F$_{4}$FeV in P2$_{1}$/c, No. 14 by ML-HSE06 → estimated band gap 2.99 eV
Th3RuTe2 in P4/mmm by ML-HSE06 → estimated band gap 0.00 eV
BeS in Fm-3m by ML-GW (G0W0 from r²SCAN) → estimated band gap 2.89 eV
Ba$_{2}$Br$_{4}$MgO$_{5}$Si$_{2}$ in P42$_{1}$2, No. 90 by ML-HSE06 → estimated band gap 5.72 eV
Ca3Al6CuSn6C4 in C2 by ML-HSE06 → estimated band gap 0.00 eV
CSn$_{9}$Sr$_{20}$ in I$\bar{4}$, No. 82 by ML-PBE0 → estimated band gap 0.92 eV
H$_{10}$I$_{2}$Si$_{8}$ in C2/c, No. 15 by ML-HSE06 → estimated band gap 3.41 eV
C$_{6}$H$_{5}$Cl$_{2}$FTe in P2$_{1}$/c, No. 14 by ML-HSE06 → estimated band gap 3.40 eV
Cu$_{2}$MgSSiTe$_{3}$ in Cm, No. 8 by ML-HSE06 → estimated band gap 1.71 eV
Ba$_{6}$ClNSn$_{2}$ in Fm$\bar{3}$m, No. 225 by ML-HSE06 → estimated band gap 0.07 eV
Ba$_{2}$CrPtSe$_{3}$ in C2/m, No. 12 by ML-HSE06 → estimated band gap 0.00 eV
AuLaSSrTe$_{2}$ in Cmcm, No. 63 by ML-HSE06 → estimated band gap 1.45 eV